Output of a DFT surrogate for possibly hypothetical materials

Crystal, Method, Remark, Young's modulus (Y) [GPa]
"a-Si₀.₁₂₅C₀.₈₇₅:H (60 at.% H, 1.831 g/cm3)", ML-r²SCAN+rVV10, a learned potential made the glass, 82
amorphous As37Sb8Sn21Te34, ML-r²SCAN+rVV10, a learned potential made the glass, 27.0
amorphous Se54Sn34Al12 oxide, ML-r²SCAN+rVV10, a learned potential made the glass, 58
a-Si₃₅Al₅.₂O₂₃.₉N₃₅.₉, ML-r²SCAN+rVV10, a learned potential made the glass, 189